Sb44Se44Te12 glass by ML-r²SCAN+rVV10 (remark: a learned potential made the glass) => Young's modulus of elasticity 20 GPa
Sn4Ti6Hf (P-6m2), Ti–Hf exchange defect, charge: 0 by ML-r2SCAN => E_f (close antisite pair) 0.5 eV
amorphous Sc0.8Lu0.2O1.09N0.27 on GaN by ML-r²SCAN with hybrid band edges (remark: a learned potential made the glass; this method failed a lab check) => conduction band offset (Sc0.8Lu0.2O1.09N0.27 relative to GaN) 1.3 eV
Y(10-10)/PtSe2 monolayer junction by ML-r²SCAN+rVV10 with HSE06 band edges (remark: this method failed a lab check) => n-SBH 1.5 eV
NiAs2O4 (P42/mbc), (110) face by ML-r2SCAN => ionization energy 6.1 eV
R-3m SnSb2Te4(0001)/Fd-3m Ge(100) heterojunction, coincidence cell 3 by ML-r²SCAN+rVV10 with HSE06 band edges => valence band discontinuity ΔE_v (positive if higher in SnSb2Te4) -0.2 eV
AlO4N (P21) by ML-r²SCAN+rVV10 => K_0 16 GPa
Sr2La2AlCu2N5 (C2) by ML-r²SCAN+rVV10 => formation enthalpy -1.0 eV/atom
PtTaTi2 (Ama2), (100) face by ML-r2SCAN => specific surface energy 2.5 J/m2
Fm-3m NaI(100)/P-4m2 AlInP2(100) [zincblende (110)] by ML-r²SCAN+rVV10 (remark: this method failed a lab check) => work of separation 0.3 J/m2
Ni3Cs2S4 (P63/mmc), substitutional F impurity at the S site, in the growth that favours it most by ML-r²SCAN+rVV10 with HSE06 band edges (remark: further charges may be stable) => defect formation energy at mid-gap 1.9 eV
IrTe2/Bi2Se3 monolayer junction by ML-r²SCAN+rVV10 with HSE06 band edges (remark: this method failed a lab check) => n-SBH -0.4 eV
CuPd(110) deposited on CdF2(111) by ML-r²SCAN+rVV10 with HSE06 band edges => n-SBH 0.8 eV
P4S5 (tetraphosphorus pentasulfide) (Pna21), (001) face by ML-r²SCAN+D4 => specific surface energy 0.1 J/m2
P63/mmc Nd(0001) on Fm-3m Mg2Si(110) by ML-r²SCAN+rVV10 (remark: this method failed a lab check) => work of separation 1.9 J/m2
SnPd3Mg2 (Cmmm) by ML-r2SCAN => ħω_p 6.4 eV
ErCu4Cd (F-43m) by ML-r2SCAN => ħω_p 4.6 eV
In0.125Al0.6875Ga0.1875As/GaAs1−xSbx (x = 0.375) heterostructure, strained to InP (001) by ML-HSE06 + spin-orbit coupling (remark: this method failed a lab check) => conduction band discontinuity ΔE_c (positive if higher in GaAs0.625Sb0.375) -0.4 eV
WRh2NiTi4 (Immm) by ML-r2SCAN => formation enthalpy -0.5 eV/atom
UCu2K2Te4 (C2/m), (001) face by ML-r²SCAN+rVV10 => specific surface energy 0.3 J/m2
C2H6N4NaO4As (C2/c) by ML-HSE06 => predicted E_g 6.0 eV
Ir(111)/Bi2Se3 monolayer junction by ML-r²SCAN+rVV10 => work per unit area to rigidly separate the interface 1.3 J/m2
Ta18Sn3Ge3Te2Pd2Ru12 (P3m1) by ML-r2SCAN => K_0 201 GPa
SnCaF6 (R-3m), F vacancy by ML-r²SCAN with HSE06 band edges (remark: further charges may be stable) => (1+/0) level relative to the valence band maximum 5.1 eV
Bi2Au2Sb (R-3m) by ML-r²SCAN+rVV10 => formation enthalpy 0.0 eV/atom
Sc3Te3As3Se4 (C2/m) by ML-r2SCAN => shear modulus of elasticity 17 GPa
ScYBa3S6 (P1) by ML-HSE06 => predicted E_g 2.9 eV
Ba5Ge2N6 (C2/c), substitutional Tb impurity at the Ba site by ML-HSE06 (remark: further charges may be stable; 4f levels left out) => (1+/0) level relative to the valence band maximum 2.2 eV
Mg2PN3 (Pc), (100) face, from the bulk band edges by ML-r2SCAN => ionization energy 4.0 eV
PdV5 (Cmmm), (130) face by ML-r2SCAN => specific surface energy 2.6 J/m2
Ru(11-20)/Sb2Te3 monolayer junction by ML-r²SCAN+rVV10 => work per unit area to rigidly separate the interface 4.2 J/m2
AuCaSb (F-43m), (211) face by ML-RPBE => WF 3.4 eV